{"compound": "Te0.55W0.24La0.21O2.14 glass", "method": "ML-r²SCAN+rVV10", "remark": "a learned potential made the glass", "formation energy per atom [eV atom⁻¹]": -1.98}